Machine-learning estimates (not calculations)

We ran ML-r²SCAN+rVV10 with HSE06 band edges on cubic TiIr3(110)/cubic BeS(100) (remark: this method failed a lab check) and found that its electron injection barrier is 2.02 eV. When fcc Ag(110)/cubic CeO2(110) is calculated with ML-r²SCAN+rVV10 with HSE06 band edges (remark: this method failed a lab check), the electron injection barrier is 0.79 eV. When cubic LuMg(110)/hexagonal WS2(0001) is calculated with ML-r²SCAN+rVV10 with HSE06 band edges (remark: this method failed a lab check), the electron injection barrier is 0.54 eV. When cubic TiRu(110)/orthorhombic GeAsSe(001) is calculated with ML-r²SCAN+rVV10 with HSE06 band edges (remark: this method failed a lab check), the electron injection barrier is 1.15 eV.